Estimated by a model fitted to DFT

| compound | case | method | remark | result |
|---|---|---|---|---|
| ferroelectric orthorhombic hafnium(IV) oxide | Va_Hf–Sn_Hf center | ML-predicted DFT-HSE06 | - | pairing energy (energy released on pairing) for (Sn_Hf–Va_Hf)^{0} formed from Sn_Hf^{0} + Va_Hf^{0} 0.3 eV |
| 3C-carborundum | Sb_C–N_Si center | ML-DFT-HSE06 | - | pairing energy (energy released on pairing) for (N_Si–Sb_C)^{+1} formed from N_Si^{0} + Sb_C^{+1} 1.47 eV |
| m-zirconium(IV) oxide | C_O–Ag_Zr center | estimated DFT-HSE06 | shallow levels aren't counted | E_c − ε(−2/−3) 1.37 eV |